Rough figures, taken from calculations and perturbed at random

hafnium zirconate in Pc, monoclinic, pair made of an yttrium atom occupying a hafnium lattice site and a lanthanum atom occupying a hafnium lattice site, long-range-ordered alloy / approximate hybrid DFT (HSE06) / binding energy for La<sub>Hf</sub><sup>-1</sup> + Y<sub>Hf</sub><sup>-1</sup> ⇌ (La<sub>Hf</sub>–Y<sub>Hf</sub>)<sup>-2</sup> (energy released on pairing) -0.08 eV
α-Al2O3 in R-3c, F on O's site next to Zr on Al's site / approximate hybrid DFT (HSE06) / binding energy for F<sub>O</sub><sup>+1</sup> + Zr<sub>Al</sub><sup>+1</sup> ⇌ (F<sub>O</sub>–Zr<sub>Al</sub>)<sup>+2</sup> (energy released on pairing) -0.38 eV
wurtzite AlN in P63mc, Ge on Al's site next to Ge on Al's site / approximate hybrid DFT (HSE06) / charge-state transition level (0/+2) referenced to the VBM 4.18 eV
elemental silicon-I, aluminum–vacancy pair / approximate hybrid DFT (HSE06) / binding energy for Al<sub>Si</sub><sup>-1</sup> + Va<sub>Si</sub><sup>+2</sup> ⇌ (Al<sub>Si</sub>–Va<sub>Si</sub>)<sup>+1</sup> (energy released on pairing) 1.41 eV
m-zirconium oxide, pair made of an yttrium atom occupying a zirconium lattice site and a germanium atom occupying a zirconium lattice site / approximate hybrid DFT (HSE06) / binding energy for Ge<sub>Zr</sub><sup>+1</sup> + Y<sub>Zr</sub><sup>-1</sup> ⇌ (Ge<sub>Zr</sub>–Y<sub>Zr</sub>)<sup>0</sup> (energy released on pairing) 0.76 eV
quartz (silicon dioxide) in P3<sub>2</sub>21, trigonal, pair made of a germanium atom occupying a silicon lattice site and a germanium atom occupying a silicon lattice site / approximate hybrid DFT (HSE06) (remark: Ge_Si–Ge_Si(-2) has rearranged away from the named sites; some electrons of Ge_Si–Ge_Si(-2) may be the host's own; the host may rearrange around Ge_Si–Ge_Si(-2)) / binding energy for Ge<sub>Si</sub><sup>-1</sup> + Ge<sub>Si</sub><sup>-1</sup> ⇌ (Ge<sub>Si</sub>–Ge<sub>Si</sub>)<sup>-2</sup> (energy released on pairing) 0.39 eV
3C-carborundum in F-43m, cubic, pair made of an oxygen atom occupying a carbon lattice site and a carbon-on-silicon antisite defect / approximate hybrid DFT (HSE06) (remark: at or just beyond a band edge in HSE06) / charge-state transition level (0/+1) referenced to the VBM 2.3 eV
wurtzite gallium(III) nitride, pair made of a manganese atom occupying a gallium lattice site and a calcium atom occupying a gallium lattice site / approximate hybrid DFT (HSE06) / binding energy for Ca<sub>Ga</sub><sup>-1</sup> + Mn<sub>Ga</sub><sup>0</sup> ⇌ (Ca<sub>Ga</sub>–Mn<sub>Ga</sub>)<sup>-1</sup> (energy released on pairing) 0.09 eV